{"compound": "AlCoGe", "space_group": "P6̄2m", "method": "ML-DFT-r2SCAN", "F_vib including zero-point energy at 1000 K [meV atom⁻¹]": -323}
{"compound": "Sr₄ZrP₄", "space_group": "P4₂/nmc", "method": "ML-r²SCAN+rVV10", "F_vib including zero-point energy at 1000 K [meV atom⁻¹]": -404}
{"compound": "LuAgGe", "space_group": "F-43m", "method": "ML-DFT-r2SCAN", "F_vib including zero-point energy at 1000 K [meV atom⁻¹]": -473}
{"compound": "Ba₂MnF₆", "space_group": "P2₁/c", "method": "ML-r²SCAN+U", "F_vib including zero-point energy at 1000 K [meV atom⁻¹]": -368}
{"compound": "Am2OSF2", "space_group": "R-3m", "method": "ML-DFT-r2SCAN", "F_vib including zero-point energy at 1000 K [meV atom⁻¹]": -343}
{"compound": "SrZn(WO₄)₂", "space_group": "R3̄", "method": "ML-DFT-r2SCAN", "F_vib including zero-point energy at 1000 K [meV atom⁻¹]": -260}
{"compound": "MgCo₃Ni₂W₆O₂₄", "space_group": "I4̄", "method": "ML-r²SCAN+U", "F_vib including zero-point energy at 1000 K [meV atom⁻¹]": -208}
{"compound": "Sc₄NbRh₅", "space_group": "P4/mmm", "method": "ML-DFT-r2SCAN", "F_vib including zero-point energy at 1000 K [meV atom⁻¹]": -394}
{"compound": "ordered Sr₁.₅Ca₁.₅Sn₂MoO₉", "space_group": "P1̄", "method": "ML-r²SCAN+U", "F_vib including zero-point energy at 1000 K [meV atom⁻¹]": -238}
{"compound": "LiEuNb₃SbO₁₂", "space_group": "P2₁", "method": "ML-DFT-r2SCAN", "F_vib including zero-point energy at 1000 K [meV atom⁻¹]": -208}
{"compound": "Sc₄Cu₆Cl₃O₂₄", "space_group": "Pnma", "method": "ML-DFT-r2SCAN", "F_vib including zero-point energy at 1000 K [meV atom⁻¹]": -192}
{"compound": "Au₂AlCr₂S₆", "space_group": "C2/m", "method": "ML-DFT-r2SCAN", "F_vib including zero-point energy at 1000 K [meV atom⁻¹]": -330}
{"compound": "LaNb7O19", "space_group": "P-6c2", "method": "ML-DFT-r2SCAN", "F_vib including zero-point energy at 1000 K [meV atom⁻¹]": -214}
{"compound": "Cs₄PbCl₆", "space_group": "R3̄c", "method": "ML-r²SCAN+rVV10", "F_vib including zero-point energy at 1000 K [meV atom⁻¹]": -565}
{"compound": "Sc₅Si₄", "space_group": "P2₁/c", "method": "ML-DFT-r2SCAN", "F_vib including zero-point energy at 1000 K [meV atom⁻¹]": -302}
{"compound": "Zr₄O₅N₂", "space_group": "Amm2", "method": "ML-DFT-r2SCAN", "F_vib including zero-point energy at 1000 K [meV atom⁻¹]": -193}
{"compound": "NaScO2", "space_group": "R-3m", "method": "ML-DFT-r2SCAN", "F_vib including zero-point energy at 1000 K [meV atom⁻¹]": -211}
{"compound": "Ba₃SrAs₂O₉", "space_group": "P1̄", "method": "ML-DFT-r2SCAN", "F_vib including zero-point energy at 1000 K [meV atom⁻¹]": -294}
{"compound": "Co(CO₃)(O₂)", "space_group": "P1", "method": "ML-r²SCAN+U+rVV10", "F_vib including zero-point energy at 1000 K [meV atom⁻¹]": -192}
{"compound": "YO₂", "space_group": "Pnnm", "method": "ML-DFT-r2SCAN", "F_vib including zero-point energy at 1000 K [meV atom⁻¹]": -229}
{"compound": "Li₄TaN₃", "space_group": "Ibca", "method": "ML-DFT-r2SCAN", "F_vib including zero-point energy at 1000 K [meV atom⁻¹]": -159}
{"compound": "La3AlCrTe7", "space_group": "P21", "method": "ML-DFT-r2SCAN", "F_vib including zero-point energy at 1000 K [meV atom⁻¹]": -506}
{"compound": "SbBa", "space_group": "P6̄m2", "method": "ML-r²SCAN+rVV10", "F_vib including zero-point energy at 1000 K [meV atom⁻¹]": -561}
{"compound": "neodymium oxybromide (NdOBr)", "space_group": "P4/nmm", "method": "ML-DFT-r2SCAN", "F_vib including zero-point energy at 1000 K [meV atom⁻¹]": -363}
{"compound": "NdAlHg", "space_group": "Amm2", "method": "ML-r²SCAN+rVV10", "F_vib including zero-point energy at 1000 K [meV atom⁻¹]": -479}
{"compound": "Sc2Ta2Cr2Cd3Ge5O24", "space_group": "P-1", "method": "ML-r²SCAN+U", "F_vib including zero-point energy at 1000 K [meV atom⁻¹]": -204}
{"compound": "DySi3N5", "space_group": "P212121", "method": "ML-DFT-r2SCAN", "F_vib including zero-point energy at 1000 K [meV atom⁻¹]": -110}
{"compound": "BaCa(BO₃)Cl", "space_group": "P6̄", "method": "ML-DFT-r2SCAN", "F_vib including zero-point energy at 1000 K [meV atom⁻¹]": -250}
{"compound": "BaMg2In4S14", "space_group": "P-42m", "method": "ML-r²SCAN+rVV10", "F_vib including zero-point energy at 1000 K [meV atom⁻¹]": -363}
{"compound": "Au₆AlGe₂", "space_group": "Pmc2₁", "method": "ML-DFT-r2SCAN", "F_vib including zero-point energy at 1000 K [meV atom⁻¹]": -544}
{"compound": "Cs₃OsO₆", "space_group": "P6₃/mmc", "method": "ML-DFT-r2SCAN", "F_vib including zero-point energy at 1000 K [meV atom⁻¹]": -361}
{"compound": "Ba₂PtIrO₆", "space_group": "C2/m", "method": "ML-DFT-r2SCAN", "F_vib including zero-point energy at 1000 K [meV atom⁻¹]": -280}